1. orthorhombic ordered BaGe$_{0.5}$Si$_{0.5}$N$_2$ (space group Pnma): ML-r2SCAN estimated bandgap energy 2.92 eV
2. Mg2Ti3O8 (space group P63mc), F on O's site: ML-r2SCAN with HSE06 band edges (remark: further charges may be stable) (+/0) charge transition level above the VBM 3.69 eV
3. orthorhombic hafnium aluminum silicide (Hf$_2$AlSi$_3$) (space group Pmma), (0 0 1) surface plane: ML-r2SCAN work function 4.15 eV
4. C6H4CuN5 (space group P-1): ML-r2SCAN+rVV10 E$_f$ 0.15 eV atom⁻¹
5. YSi/c-BN(001) interface: ML-r2SCAN with HSE06 band edges (remark: this method failed a lab check) electron Schottky barrier 3.39 eV
6. triclinic nickel hafnium sulfide (Ni$_2$Hf$_3$S$_3$) (space group P$\bar{1}$), neutral sulfur vacancy, at the S-rich extreme: ML-r2SCAN energy of formation 3.90 eV
7. CsRbCu2Se2 (space group P21/m), carriers: both: ML-HSE06 with spin-orbit coupling where it matters, averaged at 300 K ⟨m$_h$*⟩ (HSE06) 0.99 m_e
8. SrInAlTe4 (space group P4/nbm), (100) surface: ML-BEEF-vdW, on RPBE's structures adsorption energy ΔE$_{ads}$ of CO calculated with the BEEF-vdW functional -0.27 eV
9. trigonal SrSb2O6(11-20) on top of tetragonal Cu2ZnGeS4(103): ML-r2SCAN+rVV10 with HSE06 band edges valence band step from Cu$_2$ZnGeS$_4$ to SrSb$_2$O$_6$ -3.30 eV
10. orthorhombic barium strontium rhenium oxide (Ba$_9$Sr$_{17}$ReO$_{27}$) (space group Fmmm): ML-r2SCAN0 estimated bandgap energy 2.72 eV
11. LaYTl2Pd2O6 (space group C2/m), (001) surface, from the bulk band edges: ML-HSE06 valence band maximum below the vacuum level 4.77 eV
12. AuPO4 (space group P-1), (001) surface, from the bulk band edges: ML-HSE06 valence band maximum below the vacuum level 8.64 eV
13. largely disordered LuNi on amorphous Al2O3 with 4.5 O/nm² between them: ML-r2SCAN (remark: a learned potential made the glass; this method failed a lab check) metal gate effective work function 3.31 eV
14. a-Si$_{27.2}$Mg$_{6.1}$B$_{2.5}$O$_{64.2}$: ML-r2SCAN (remark: a learned potential made the glass) static k value 4.66
15. Hf$_5$Ga$_3$/β-Ga$_2$O$_3$(100) interface: ML-r2SCAN with HSE06 band edges (remark: this method failed a lab check) electron Schottky barrier 0.05 eV
16. monoclinic C$_9$H$_{24}$Ga$_2$N$_2$ (space group P2/c), silicon dopant on a nitrogen site: ML-DD-RSH-CAM (remark: further charges may be stable) acceptor ionization energy (0/-) 5.91 eV
17. orthorhombic potassium strontium fluoride (KSrF$_3$) (space group Pnma), fluorine vacancy, growth conditions giving the lowest defect formation energy: ML-r2SCAN with HSE06 band edges (remark: further charges may be stable) defect formation energy with E$_F$ halfway between the VBM and CBM -1.69 eV
18. CsK5Mn3SbP3 (space group P-4m2), Sb vacancy: ML-DD-RSH-CAM (remark: further charges may be stable) (+/0) charge transition level above the VBM 1.33 eV
19. rhombohedral RbLaO$_2$(0001) grown on orthorhombic MgGeN$_2$(100): ML-r2SCAN+rVV10 with HSE06 band edges valence band step from MgGeN$_2$ to RbLaO$_2$ 2.24 eV
20. Tl2HfF6 (space group I4mm), (116) surface: ML-r2SCAN γ$_{surf}$ 0.23 J m-2
21. tetragonal rubidium platinum hydride (RbPtH$_2$) (space group P4/mmm): ML-HSE06 estimated bandgap energy 0.10 eV
22. rhombohedral Hf$_3$Te$_4$S$_2$ (space group R$\bar{3}$m): ML-rev-vdW-DF2 estimated bandgap energy 0.00 eV
23. tetragonal Ag-Sn compound AgSn$_4$ (space group P4/nbm), (1 1 0) surface plane: ML-r2SCAN+rVV10 γ$_{surf}$ 0.56 J m-2
24. ReB$_2$/H-terminated diamond(111) interface: ML-r2SCAN interfacial energy per unit area (γ$_{int}$) 2.53 J m-2